Learned estimates of DFT results for known or invented materials

Sr3CaSn4O12 (Pm) was studied in ML-HSE06, where its predicted energy band gap equals 3.74 eV.

C7H3O2I2F (P-1) was studied in ML-HSE06, where its predicted energy band gap equals 3.52 eV.

Within ML-HSE06, PdIrSe4 (P6/mmm) is found to have a predicted energy band gap of 0.00 eV.

SrGeSe2 (Pmn21) was studied in ML-HSE06, where its predicted energy band gap equals 1.61 eV.

Within ML-HSE06, CsPHSe3 (C2/m) is found to have a predicted energy band gap of 2.06 eV.

CrAuWO6 (P42nm) was studied in ML-HSE06, where its predicted energy band gap equals 1.72 eV.

La3NiInS7 (P63) was studied in ML-HSE06, where its predicted energy band gap equals 2.97 eV.

Ba2Hf2Ge3O12 (P212121) was studied in ML-HSE06, where its predicted energy band gap equals 5.84 eV.

GeC6P2H18Cl4 (P21/c) was studied in ML-DD-r2SCANH, where its predicted energy band gap equals 6.08 eV.

LiGaGe2P4 (I-42m) was studied in ML-HSE06 with spin-orbit coupling, where its predicted energy band gap equals 0.96 eV.

Ga7AlSb4As4 (P-42m) was studied in ML-HSE06, where its predicted energy band gap equals 0.88 eV.

Zn2SiAs2Se (I-4m2) was studied in ML-HSE06, where its predicted energy band gap equals 1.30 eV.

Sc4CSeS2 (P2/m) was studied in ML-HSE06, where its predicted energy band gap equals 0.00 eV.

thulium oxide (Tm2O3) (Pnma) was studied in ML-GW (G0W0@r2SCAN) (remark: 4f levels left out), where its predicted energy band gap equals 5.03 eV.

Within ML-HSE06, Mg5Hg6Te2S9 (P-1) is found to have a predicted energy band gap of 1.61 eV.

zirconyl fluoride (ZrOF2) (P4/mmm) was studied in ML-HSE06, where its predicted energy band gap equals 5.37 eV.

Within ML-HSE06, FrCoF6 (P-1) is found to have a predicted energy band gap of 2.73 eV.

Within ML-HSE06, Al7O2F17 (C2/c) is found to have a predicted energy band gap of 7.65 eV.

Within ML-HSE06, CaGa2Sb2O7 (R32) is found to have a predicted energy band gap of 4.28 eV.

YAuTeSe (P21/c) was studied in ML-DD-r2SCANH with spin-orbit coupling, where its predicted energy band gap equals 1.05 eV.

Within ML-HSE06, Tl2PrAsS4 (P-1) (remark: 4f levels left out) is found to have a predicted energy band gap of 2.03 eV.

Within ML-HSE06, C2H3N3O4SZn (P-1) is found to have a predicted energy band gap of 6.39 eV.

Zr32Be7N19 (P-62m) was studied in ML-HSE06, where its predicted energy band gap equals 0.00 eV.

Within ML-HSEsol, Fr2Ge4O9 (P63/m) is found to have a predicted energy band gap of 4.70 eV.